Estimated by a model fitted to DFT

formula & space group & system & functional & E$_{b}$ (neutral defects, energy released on pairing) [eV] \\
\hline
3C-SiC & F-43m & Br on Si's site next to interstitial Cl & ML-estimated HSE & 2 \\